Estimates, from a fitted model

For each compound: ML-estimated elastic constant c13 [GPa]; ML-estimated linear expansion coefficient [ppm/K]; ML-estimated formation energy [eV per atom]; ML-estimated thermal conductivity [W m⁻¹ K⁻¹]
CaAl2BrF7: 39.9, 11, -3.7, 2.38
F₂: 2.73, 44, -0.22, 2.33
HS: 5.3, 30, -0.12, 2.67
Ga₂F: 35.0, 20, -1.2, 18.6
CsTlSO₄: 12.9, 29, -1.7, 0.78
Mo₅OGa₂: 155, 8, -0.40, 14.8
Li₃Mg₁₀Ta₃Te₁₇Se₂: 18.2, 16, -0.9, 0.91
Ni2MnO4: 137, 10, -1.6, 6.8
Ho₀.₀₁Er₀.₉₉: 22.8, 11, -0.08, 10.0
TeC: 12.5, 14, 0.67, 8.8
Sc0.83Zn0.17: 36.8, 11, -0.23, 13.3
As₀.₁₅Sb₀.₈₅: 28.0, 13, -0.03, 9.1
SmAgO2: 76, 4.3, -2.4, 4.83
TaGa2: 72, 10, -0.21, 13.6
Mg0.99Mn0.01O2H2: 8.3, 14, -1.9, 15.7
Ho₀.₉Tb₀.₁: 23.6, 11, -0.09, 7.9